Estimates, from a fitted model

Columns: ML-estimated elastic constant C11 [GPa]; ML-estimated Young's modulus [gigapascals]
Nb0.2Ni0.8PbO3 | 213 140
CS | 7.0 6.7
GaAsS4 (I-4, no. 82) | 42.4 35
Cu0.2Ni0.8O (Fm-3m) | 290 200
BiSe5 | 41.3 31
Fe0.16Ni0.84 | 249 220
Mg3ZnC4O12 | 246 140
Hf0.47Zr0.53 | 156 120